Output of a DFT surrogate for known or invented materials (not first-principles results):

formula  functional  remark  effective gate work function φm,eff [eV]
Ni₃Sr gate electrode on a-HfO₂  ML-DFT (r2SCAN)  a learned potential made the glass; this method failed a lab check  3.41